## O2AlBi3 (P-3m1)
ML-r²SCAN results
reflectivity (550 nm): 54.9 %

## Cu3In2O6Tm (Pmm2)
ML-r²SCAN results
θD (from mean phonon frequency): 580 K

## B2Eu2MgO6 (C2/m)
ML-r²SCAN results
cohesion energy: 6.22 eV/atom

## NbVCu4 (I4/mcm)
ML-r²SCAN results
spin polarisation P(EF): 7 %

## F6O2TaV (P-1)
ML-r2SCAN+rVV10 results
stiffness coefficient c33: 59 GPa

## Ag4As2KP2Rb7 (P1)
ML-r2SCAN+rVV10 results
m*_DOS (electrons): 0.40 m₀

## AcNd2Y5O12 (P1)
ML-r2SCAN and HSE06 results
total intensity of the IR-active modes: 17363 km/mol

## Ag2Hg3K18Te14Tl2 (I4_1/a)
ML-r2SCAN+rVV10 and r2SCAN results
highest infrared-active longitudinal optical mode frequency: 163 cm^-1

## TiRu2B6 (Immm)
ML-r²SCAN results
CIELAB lightness L*: 77.7

## B4Ga6O17Sr2 (Cm)
ML-HSE results
predicted minimum direct band gap: 5.40 eV

## ScPtIn5 (P4/mmm)
ML-r²SCAN results
Poisson's ratio σ: 0.362

## Ba2ZnTeO6 (P-1)
ML-r²SCAN results
F_vib(200 K): 39.5 meV atom⁻¹

## Bi3LaO3P2 (P6_3)
ML-r²SCAN results
predicted slope of the minimum direct gap vs. ln(V/V0): 1.73 eV

## F6MgNa2Ni (P4/mmm)
ML-r2SCAN+U results
highest spin moment in any atom-centred sphere: 1.71 μB

## Cu7Ga4Sr3 (C2/m)
ML-r²SCAN results
imaginary part of the interband dielectric function at 3 eV: 8.3

## AlCTaTi (P-6m2)
ML-r²SCAN results
DOS at the Fermi level: 0.321 per eV per atom

## SnF4 (tin tetrafluoride) (P2_1/c)
ML-r2SCAN + spin-orbit coupling results
spin-splitting coefficient αCB: 0.0000 eV Å

## CInO12Ti3Y3 (P2_1), at a temperature of 300 K
ML-r2SCAN+U results
median mean free path of heat carriers: 25.6 nm

## Co5Ga3Sn2 (Cmcm)
ML-r²SCAN results
electrical resistivity times electron MFP: 20.2 ×10⁻¹⁶ Ω m²

## BaHfO6W (P-31c)
ML-r2SCAN shifted to the HSE06 gap results
index of refraction at 589 nm: 2.01

## Bi3In6O7Y15 (I4/mmm)
ML-r²SCAN results
wavelength of the dip in reflectivity: 530 nm

## Sc5Sn3 (I4/mcm)
ML-r²SCAN results
real relative permittivity (n² − k²) at 633 nm: 2.1

## CaHfMoO6 (P-31c)
ML-r²SCAN results
predicted slope of the minimum direct gap vs. ln(V/V0): -0.84 eV

## CoAl(100) (Pm-3m) deposited on SrS2(001) (I4/mcm)
ML-r2SCAN+rVV10 results
smallest cross-interface atomic separation: 2.13 Å

## Cu2O5Pr2 (Pbam)
ML-r²SCAN results
effective hole mass for density of states calculations: 5.4 m₀

## BaIn13 (P-3)
ML-r²SCAN results
cohesion energy: 2.50 eV/atom

## P-6m2 WC(10-10) on Pmn21 TaIrTe4(001)
ML-r2SCAN+rVV10 results
work function of the film minus that of the substrate: 0.98 eV

## LaMg2Pd2 (I4/mmm)
ML-r²SCAN results
Debye temp.: 206 K

## C10H12AgN7O3 (P-1)
ML-r2SCAN+rVV10 shifted to the HSE06 gap results
direct optical absorption onset E_onset at 1 μm⁻¹: 3.86 eV

## AuCu2PdRhZn5 (P4/mbm)
ML-r²SCAN results
electrical resistivity times electron MFP: 11.0 ×10⁻¹⁶ Ω m²

## Pnma SrY2O4(001) on R-3m KHoS2(0001)
ML-r2SCAN+rVV10 with HSE06 band edges results
remark: 4f levels left out
barrier height for electrons going from the substrate to the film: -0.30 eV

## Gd2N4W (Pnma)
ML-r2SCAN + spin-orbit coupling results
spin-splitting coefficient αCB: 0.0000 eV Å